Surrogate-model predictions

[ML-predicted r²SCAN+rVV10] hexagonal close-packed Os (0001) covered by cubic CoGa (111): separation work = 4.6 J/m2
[ML-predicted r²SCAN+rVV10] Pnma Ca2SiO4(010) on I-42d CuAlS2(101): separation work = 1.8 J/m2
[ML-predicted r²SCAN+rVV10] trigonal La2O3 (01-11) covered by α-W (110) (remark: this method failed a lab check: work of separation): separation work = 1.5 J/m2
[ML-predicted r²SCAN+rVV10] orthorhombic CaH2 (100) covered by α-Tl (10-10) (remark: this method failed a lab check: work of separation): separation work = 0.5 J/m2
[ML-predicted r²SCAN+rVV10] Fm-3m NdTe(100) on Pm-3m FeNi3(100): separation work = 2.4 J/m2
[ML-predicted r²SCAN+rVV10] L12 ScRh3 (111) covered by orthorhombic BaPd (010): separation work = 1.8 J/m2
[ML-predicted r²SCAN+rVV10] NaCl-type HgPo (100) covered by tetragonal Ni3P (100): separation work = 2 J/m2
[ML-predicted r²SCAN+rVV10] trigonal MgI2 (01-11) covered by NaCl-type InTe (110) (remark: this method failed a lab check: work of separation): separation work = 0.2 J/m2
[ML-predicted r²SCAN+rVV10] cubic In2O3 (110) covered by A15 W (110) (remark: this method failed a lab check: work of separation): separation work = 3.4 J/m2
[ML-predicted r²SCAN+rVV10] K2NiF4-type Ba2ZrS4 (001) covered by hexagonal Nb3Se4 (10-10) (remark: this method failed a lab check: work of separation): separation work = 0.9 J/m2
[ML-predicted r²SCAN+rVV10] hexagonal Be (0001) covered by cubic LaPt2 (110): separation work = 3.2 J/m2
[ML-predicted r²SCAN+rVV10] Pbcn V2C(010) on P42/mnm MgH2(100) (remark: this method failed a lab check: work of separation): separation work = 2.4 J/m2